Estimates, from a fitted model

For each compound: ML-estimated forbidden gap [electron volts]; ML-estimated Young's modulus [GPa]; ML-estimated melting temperature [K]; ML-estimated modulus of compression [gigapascals]
Sn₀.₆₆Ca₀.₃₄Se is 0.99 64 1220 49.8
Ga₀.₂₇Al₀.₇₃N is 5.13 305 2429 205
Li2CdSiTe4 (I-42m) is 1.83 31.0 958 32.2
Eu₂Cu₂W₃O₁₅ is 2.90 129 1465 116
CoPO is 0.86 304 1577 189
Sr₀.₁Pb₀.₉Se (Fm-3m, no. 225) is 0.42 66 1332 51
Ba₂Bi₁.₉As₀.₁Se₅ is 0.93 53 1291 39.1
CuHgSO is 1.22 47.4 946 51
NaCd₄P₂.₈₂As₀.₁₈ is 0.99 58 1060 52
NbTl₃Se₄ is 1.73 22.1 911 24.0
Rb₂NaInCl₆ is 4.65 28.2 912 21.2
NiC₄NCl₃O is 2.88 16.1 581 11.0
Zn₀.₉Ga₀.₁P₀.₀₅Se₀.₉₅ is 2.38 75 1537 63
Bi₁.₇Sb₀.₃Te₂S is 0.26 48.8 901 40.3
Cu₀.₄₂Sc₂Te₂.₄Se₀.₆ is 0.59 67 1599 48.9
CH4.5F0.5N2SnCl3 is 3.68 14.7 433 10.8